Machine-learning estimates, not calculations

Formula & Symmetry & System & Theory & Result \\
\hline
alpha-quartz germanium dioxide & - & (Y_Ge–Co_i) defect complex & ML-estimated HSE06 & binding energy for Y_Ge× + Co_i•• → (Y_Ge–Co_i)•• (positive = bound) 1.05 eV \\
sinoite (disilicon dinitride oxide) & - & (W_Si–V_Si) defect complex & surrogate HSE06 & binding energy for W_Si× + V_Si′′ → (W_Si–V_Si)′′ (positive = bound) 2.71 eV \\
sapphire (alumina) & - & (Ca_Al–Zn_Al) defect complex & ML-predicted HSE06 & binding energy for Ca_Al′ + Zn_Al′ → (Ca_Al–Zn_Al)′′ (positive = bound) -0.44 eV \\
zincblende silicon carbide & - & (Ge_Si–Si_i) defect complex & surrogate HSE06 & binding energy for Ge_Si× + Si_i× → (Ge_Si–Si_i)× (positive = bound) -0.16 eV \\
zinc selenide (ZnSe) & - & (V_Se–F_i) defect complex & ML-predicted HSE06 & binding energy for V_Se× + F_i′ → (V_Se–F_i)′ (positive = bound) 0.82 eV \\
cubic Y2O3 & Ia-3 & K on Y's site next to interstitial Na & ML-HSE06 & binding energy for K_Y× + Na_i• → (K_Y–Na_i)• (positive = bound) 0.34 eV \\
c-indium oxide & - & (Ca_In–F_i) defect complex & surrogate HSE06 & binding energy for neutral defects (positive = bound) 0.84 eV \\
A-lanthanum oxide & - & (F_O–Ti_La) defect complex & estimated HSE06 & binding energy for F_O• + Ti_La′ → (F_O–Ti_La)× (positive = bound) 0.4 eV \\
zinc-blende ZnS & F-43m & Al on Zn's site next to Sc on Zn's site & surrogate HSE06 & binding energy for Al_Zn• + Sc_Zn• → (Al_Zn–Sc_Zn)•• (positive = bound) -0.32 eV \\
low quartz (silica) & - & (As_Si–K_i) defect complex & surrogate HSE06 & binding energy for As_Si′ + K_i′ → (As_Si–K_i)′′ (positive = bound) 0.68 eV \\
aluminum nitride (AlN) & - & (Mn_Al–V_N) defect complex & estimated HSE06 & binding energy for EF at the VBM (positive = bound) -1.17 eV \\
β-silicon nitride & - & (Nb_Si–H_i) defect complex & ML-predicted HSE06 & binding energy for neutral defects (positive = bound) 2.56 eV \\